## interface of KNbO3 with AgSb0.5Ta0.5O3 on LaScO3(001)
an ML model of a dielectric-dependent hybrid + SOC results
remark: this method failed a lab check
conduction band step from the first layer to the second layer: 0.9 eV

## interface of β-Al1.25In0.25Ga0.5O3 with β-Al1.5In0.25Ga0.25O3 on β-Al0.25In0.25Ga1.5O3(010)
an ML model of a dielectric-dependent hybrid + SOC results
remark: this method failed a lab check
conduction band step from the first layer to the second layer: 0.2 eV